Estimated by a model fitted to DFT

Calculations on the (Y_Hf–Be_Hf) defect complex in baddeleyite-type hafnium dioxide with ML-estimated HSE yield a complex binding energy (Be_Hf[+1] + Y_Hf[−1] -> (Be_Hf–Y_Hf)[0], energy cost of separating the pair) of 1.23 eV.
With ML-HSE, we obtain for the (Ru_C–As_Si) defect complex in 4H-silicon carbide (P6_3mc) a complex binding energy (As_Si[+1] + Ru_C[−1] + e⁻ -> (As_Si–Ru_C)[−1], energy cost of separating the pair) of 1.43 eV.
With ML-HSE, we obtain for the (C_i–Te_N) defect complex in α-gallium(III) nitride a complex binding energy (E_F at midgap, energy cost of separating the pair) of -0.12 eV.
With ML-estimated HSE, we obtain for the (N_O–Be_Al) defect complex in α-aluminium oxide (R-3c) a complex binding energy (Be_Al[−1] + N_O[+1] -> (Be_Al–N_O)[0], energy cost of separating the pair) of 1.17 eV.
With ML-estimated HSE, we obtain for the (Zn_Al–Mn_Al) defect complex in w-aluminum nitride a complex binding energy (Mn_Al[+1] + Zn_Al[−1] -> (Mn_Al–Zn_Al)[0], energy cost of separating the pair) of 0.71 eV.
With estimated HSE, we obtain for Ga on Si's site next to Zn on Si's site in α-quartz SiO2 (P3221) a complex binding energy (Ga_Si[−1] + Zn_Si[−2] -> (Ga_Si–Zn_Si)[−3], energy cost of separating the pair) of -2.03 eV.